Estimates for ideal, clean interfaces

Crystal  Method  Remark  Work of separation (WoS) [J/m²]
NbGe2 (0001) [P6222] with a Cu (111) [Fm-3m] overlayer  ML-estimated r²SCAN+rVV10  -  3.25
Fm-3m Pt(111) on Fm-3m Rb2O(110)  ML-estimated r²SCAN+rVV10  this method failed a lab check: work of separation  1.28